crystal & space group & theory & F$_{vib}$ including zero-point energy at 100 K [meV per atom] \\
\hline
NbOBr$_{2}$Cl & P-42$_{1}$m & ML-r2SCAN+rVV10 & 33.3 \\
KBi2S3 & R-3m & ML-DFT-r2SCAN & 16.6 \\
SbOCl$_{3}$ & P-1 & ML-r2SCAN+rVV10 & 35.9 \\
CaMn$_{4}$Al$_{8}$ & I4/mmm & ML-DFT-r2SCAN & 41.7 \\
CuBiO$_{2}$ & Pna2$_{1}$ & ML-DFT-r2SCAN & 42.0 \\
TiFeRuSn & F-43m & ML-DFT-r2SCAN & 34.9 \\
InAl(BO$_{3}$)$_{2}$ & R-3 & ML-DFT-r2SCAN & 105.8 \\
NbSe$_{3}$ & P2$_{1}$/m & ML-r2SCAN+rVV10 & 27.6 \\
Pt$_{3}$Se$_{4}$ & R-3m & ML-r2SCAN+rVV10 & 24.6 \\
AsNiGe & Pnma & ML-DFT-r2SCAN & 30.0 \\
GeBrCl & Pnma & ML-r2SCAN+rVV10 & 14.7 \\
Ba2ZrF8 & C2/m & ML-DFT-r2SCAN & 40.7 \\